LuSi on GaN(000-1) | ML-r2SCAN with HSE06 band edges (remark: this method failed a lab check) | electron barrier: 0.65 eV
ZrIr3/ZnO(000-1) interface | ML-r2SCAN with HSE06 band edges (remark: this method failed a lab check) | electron barrier: 0.19 eV
Zr2Pd/InGaP2(110) interface | ML-r2SCAN with HSE06 band edges (remark: this method failed a lab check) | electron barrier: 0.78 eV
ZrGe2/AlGaAs2(001) interface | ML-r2SCAN with HSE06 band edges (remark: this method failed a lab check) | electron barrier: 0.89 eV
NbS/GaN(10-10) interface | ML-r2SCAN with HSE06 band edges (remark: this method failed a lab check) | electron barrier: 0.84 eV
CaGe2/GaAs(110) interface | ML-r2SCAN with HSE06 band edges (remark: this method failed a lab check) | electron barrier: 0.58 eV
PdGe on AlSb(001) | ML-r2SCAN with HSE06 band edges (remark: this method failed a lab check) | electron barrier: 0.95 eV
Nb5Si3/Ga2AsSb(001) interface | ML-r2SCAN with HSE06 band edges (remark: this method failed a lab check) | electron barrier: 0.13 eV